Estimates for ideal, clean interfaces

Fd-3m C(110) on Fm-3m RbH(100) by ML-estimated r2SCAN+rVV10 → ideal work of separation 0.5 J/m2
CdSe(11-20) (P6₃mc) covered by LaPd₃(110) (Pm-3m) by ML-estimated r2SCAN+rVV10 (remark: this method failed a lab check: work of separation) → ideal work of separation 1.48 J/m2
CaMoO₄(112) (scheelite structure)/CoAl(110) interface by ML-estimated r2SCAN+rVV10 (remark: this method failed a lab check: a work of adhesion's change between two substrates) → ideal work of separation 0.82 J/m2
I4/mcm Mo5Si3(110) on I-42d ZnSnAs2(110) by ML-estimated r2SCAN+rVV10 (remark: this method failed a lab check: work of separation) → ideal work of separation 2.65 J/m2
Fm-3m NiSi2(111) on C2/c Ta2O5(110) by ML-estimated r2SCAN+rVV10 (remark: this method failed a lab check: work of separation) → ideal work of separation 1.15 J/m2
Sc₂C(0001) (P-3m1) covered by Nb₂Se(001) (C2/m) by ML-estimated r2SCAN+rVV10 → ideal work of separation 2.19 J/m2
TiSi₂(010) (C54 structure)/Ir(111) interface by ML-estimated r2SCAN+rVV10 (remark: this method has passed no lab check, and failed one on pairs that react) → ideal work of separation 4.53 J/m2
4H SiC(0001)A covered by Hf(0001) (P6₃/mmc) by ML-estimated r2SCAN+rVV10 (remark: this method failed a lab check: work of separation) → ideal work of separation 5.75 J/m2